Machine-learning estimates, not calculations

- α-Al2O3, Sr-on-Al substitution in the first coordination shell of a single P atom replacing O: ML-predicted HSE06 complex binding energy for total charge 0 1.38 eV
- 4H-SiC (P63mc), N on Si's site next to Sc on C's site: ML-HSE06 association energy for N_Si(+1) + Sc_C(-1) → N_Si–Sc_C(0) 3 eV